Predictions of a model fitted to DFT for known or invented materials (not first-principles results).

a-La–Si–Y–O–N (19.6 at.% La, 16.3 at.% Si, 4.9 at.% Y, 38.4 at.% O and 20.7 at.% N) / ML-HSE (remark: a learned potential made the glass) / estimated energy gap including band tails 3.92 eV
Hg2MgSe3 in C2/c, at 300 kelvin / ML-r2SCAN+rVV10 / lattice thermal conductivity κ_pure of isotopically pure material 0.65 W/mK
a-Ta25.9Lu2.4Hf1.2O70.6 / ML-r2SCAN with HSE06's shift (remark: a learned potential made the glass; this method failed a lab check) / estimated Tauc-plot optical bandgap 4.70 eV
Al12Ca3Fe2Ge12NiZn12 in P-6m2 / ML-r²SCAN / resistivity ρ at 300 K 43.7 uOhm cm
Ge2O9PbTi2 in C2 / ML-r2SCAN0 / high-frequency dielectric constant 4.23
largely disordered Al3Ru on amorphous HfO2 / ML-r²SCAN (remark: a learned potential made the glass; this method failed a lab check) / effective work function 3.50 eV
Cs3NpPb2S6 in C2/m / ML-HSE / estimated band-gap energy 1.31 eV
a-ZrO2–crystalline AuMo interface, with 2 interfacial O atoms per nm² / ML-r²SCAN (remark: a learned potential made the glass; this method failed a lab check) / effective work function 4.58 eV
As5Ir6Rh4W5 in I4 / ML-r²SCAN / plasma frequency ωp 2.83 eV
Ba2F6Pb in Cmce / ML-r2SCAN+U / shear modulus 22.4 GPa
a-B29Mg8.2Si3.7O59.1 / ML-r2SCAN+rVV10 (remark: a learned potential made the glass) / Young's modulus E 49.5 GPa
Ca2Y3Ge3 in P63/mcm / ML-r²SCAN / shear modulus 45.0 GPa
Ca2SiS4 in P21, at 300 K / ML-r²SCAN / lattice thermal conductivity κ_pure of isotopically pure material 0.92 W/mK
OTi4Zn2 in Fd-3m, (331) surface plane / ML-r²SCAN / meta-GGA (r2SCAN) adsorption energy for *N -3.49 eV
SSeZn2 in I-42d / ML-r²SCAN / ion-clamped dielectric constant (r²SCAN) 5.90
Fm-3m Au(110) on top of Imma Zn2SnO4(101) [spinel (111)] / ML-r2SCAN+rVV10 (remark: this method failed a lab check) / work of separation (WoS) 1.47 J m-2